formula & functional & remark & Young's modulus (Y) [GPa] \\
\hline
BSiLiO$_x$ glass (B:Si:Li = 50:46:4) & ML-r2SCAN+rVV10 & a learned potential made the glass & 40 \\
amorphous Cr54Sr46 oxide & ML-r2SCAN+rVV10 & a learned potential made the glass & 46 \\
amorphous Zr48Nb39Ta13 oxide & ML-r2SCAN+rVV10 & a learned potential made the glass & 104 \\
amorphous W50Ge20In15As15 oxide & ML-r2SCAN+rVV10 & a learned potential made the glass & 41 \\